Estimates for ideal, clean interfaces

* P63/mmc Ti2GaN(0001) on R-3m Bi2Se3(0001): estimated r²SCAN+rVV10 (remark: this method failed a lab check: work of separation) work of separation 2.9 J/m²
* film of IrO$_2$(100) on CsCuO(110): estimated r²SCAN+rVV10 (remark: this method failed a lab check: work of separation) work of separation 1 J/m²